# Estimates from a network trained on simulations for known or invented materials (not simulated directly)

| Compound | Symmetry | Case | Theory | Remark | Result |
|---|---|---|---|---|---|
| Sc2GeSe4 | Fd-3m | Cu on Sc's site | an ML model of the study of a defect (r²SCAN+rVV10, against HSE06's band edges) | further charges may be stable | E_f(defect) at EF = (EV + EC)/2 for the most favorable chemical potentials -0.19 eV |
| (11-20)-oriented Sc4ZrN2 surface | P3m1 | - | ML-RPBE | - | DFT (RPBE) adsorption energy for N* -2.85 eV |